MgAl<sub>1.8</sub>In<sub>0.2</sub>Se<sub>4</sub> displays an ML-estimated E_g of 3.24 electron volts.
Worth remembering: Ag2BaS4Si has an ML-estimated band gap of 2.33 eV.
Ba4Sm3Nb2Rh3O18, ML-estimated band gap: 1.67 eV (RT)
Fe<sub>0.17</sub>Zr<sub>0.8</sub>Hf<sub>0.2</sub>Se<sub>2</sub> (RT): ML-estimated band gap = 0.66 electron-volts
In addition, the ML-estimated fundamental gap of LaBa<sub>3</sub>Se<sub>4</sub>Cl is 3.32 eV.
For K<sub>4</sub>Zr<sub>3</sub>Se<sub>14.97</sub>O<sub>0.03</sub>: ML-estimated band gap ≈ 1.90 eV
Re: ML-estimated bandgap of SrBaNb<sub>0.6</sub>Ta<sub>1.4</sub>O<sub>7</sub>
It's 3.45 eV.
At room temperature the ML-estimated band gap energy of K3Ga3Si7Se20 is approximately 2.84 electron-volts.
By comparison, the ML-estimated energy gap of PdSO is 0.98 eV.
Parameter used for La<sub>5</sub>Te<sub>4</sub>S<sub>7</sub>Cu<sub>6</sub> [Imma, No. 74] — ML-estimated E_g: 0.86 electronvolts
KSnSb<sub>0.3</sub>P<sub>0.7</sub> is characterized by a room-temperature ML-estimated band gap of 0.83 electron-volts.
DyS2's ML-estimated band gap E_g is 1.57 eV.
Figure 3. Structure of La<sub>3</sub>GeAgS<sub>7</sub>, whose ML-estimated band gap is 2.6 eV.
Inset: Ba4Er2SnCl16; ML-estimated energy gap = 5.5 eV.
Ag<sub>0.9</sub>Na<sub>0.1</sub>F exhibits an ML-estimated band gap of 3.3 electronvolts.
Sc<sub>4</sub>CdP<sub>4</sub>O is characterized by a room-temperature ML-estimated energy gap of 1.0 electron-volts.